Estimated by a model fitted to DFT

{"compound": "zinc blende CdTe", "system": "interstitial iodine (I_{i}) diffusion, 1+ charge state", "method": "ML-DFT (r2SCAN)", "migration barrier [eV]": 0.7}